All values below are estimates from a machine-learned model of what the named method would give, not calculations or measurements. Some random noise has been added.

Surrogate hybrid DFT (HSE06) pair binding energy for neutral pair from neutral constituents (isolated defects minus complex) for a vacancy–Si defect pair (Va<sub>Sc</sub>–Si<sub>Sc</sub>) in cubic scandium oxide: 4.3 eV.
Our surrogate DFT (r2SCAN) estimate of the interfacial work of separation for a film of Ru(0001) on rock salt-type NbC(001) with an amount of Si equivalent to 0.86 ML at the interface (remark: not checked against measurements) is about 1.9 J/m².
Surrogate r2SCAN+rVV10 predicts the relaxed separation work for TiN(001) bonded to Zr-terminated orthorhombic perovskite-type SrZrO$_3$(010) with 1.3e15 F atoms per square centimetre in between (remark: this method failed a lab check: a work of adhesion's change between two substrates) to be about 1.64 J/m².
Question: For an extra H atom between lattice sites added to a vacant site bordered by two Se in substitutional positions in Si, what is the attachment energy (one extra neutral interstitial joining a neutral cluster, positive if bound) in surrogate hybrid DFT (HSE06)? Answer: 2.7 eV.
Using surrogate DFT (r2SCAN), we find that the solute segregation energy (energy with the dopant at its preferred interface site less that with it in the semiconductor) for the RuO$_2$/Si(001) interface with substitutional Bi on the Si site (remark: an idealized interface) is about -1.7 eV.
The surrogate r2SCAN+rVV10 value of the relaxed separation energy per unit area for Cd(0001) on Al-terminated 211 MAX-type Ti$_2$AlN(0001) with B at 11.2 atoms per nm² between them (remark: this method has passed no lab check, and failed one on pairs that react) is about 0.8 J/m².
